Estimates for ideal, clean interfaces

{"compound": "Pnnm CrB4(001) on R-3m TlBiTe2(0001)", "method": "surrogate r²SCAN+rVV10", "remark": "this method failed a lab check: work of separation", "work of separation per unit area [J/m2]": 0.96}
{"compound": "I4/mcm Ta5Ge3(110) on P63mc CdBr2(0001)", "method": "surrogate r²SCAN+rVV10", "remark": "this method failed a lab check: work of separation", "work of separation per unit area [J/m2]": 0.66}